# Estimates from a network trained on simulations for real and hypothetical materials (not simulated directly)

crystal  space group  system  method  remark  result
B in Al at 700 K  -  -  ML-DFT (r2SCAN)  -  free energy change per solute atom on segregation from the bulk to grain boundaries -0.78 eV
amorphous Al76As12Y6Sc6 oxide  -  -  ML-DFT (r2SCAN)  a learned potential made the glass  predicted energy gap including band tails 3.93 eV
Sc3Ir gate on a-ZrO2  -  -  ML-DFT (r2SCAN)  a learned potential made the glass; this method failed a lab check  effective metal work function 3.58 eV
ordered Cd0.5Zn0.5Te  No. 122  bismuth substitutional on tellurium  an ML model of the study of a defect (r2SCAN+rVV10, against HSE06's band edges, with one trapped carrier's self-interaction removed)  further charges may be stable  defect formation energy E_f (EF at midgap, most favorable chemical potentials) 0.93 eV
a-Ge0.05Te0.1Se0.85  -  -  ML-r2SCAN with HSE06's shift  a learned potential made the glass; this method failed a lab check  predicted Tauc gap 1.30 eV
HfNbN2  Fd-3m  -  ML-DFT (r2SCAN)  -  ρ(300 K) 35.2 μΩ·cm
Ta2Zn2CuO8  No. 15  vacancy on the copper sublattice, in the growth that favours it most  ML-r2SCAN with HSE06 band edges  further charges may be stable  ΔHf (EF = E_VBM + Eg/2) 1.64 eV
Ag2SrZnSe2F2  No. 99  potassium substitutional on zinc  ML-r2SCAN with HSE06 band edges  further charges may be stable  transition level ε(0/−1) measured from the VBM 0.11 eV
Ru5CoNb4  No. 12  -  ML-DFT (r2SCAN)  -  formation energy from the elements -0.23 eV atom⁻¹
FeTi6Si2  No. 189  (10-10)-oriented surface  ML-DFT (r2SCAN)  -  E_surf 2.07 J m⁻²
RhAu9Hf12N10  P-1  (120) surface  ML-RPBE  -  RPBE ΔE_ads(*H) -0.45 eV
In0.375Al0.1875Ga0.4375As/Al0.125In0.875As interface on InP(001)  -  -  ML-HSE06 + spin-orbit coupling  this method failed a lab check  hole barrier from the first layer into the second layer -0.10 eV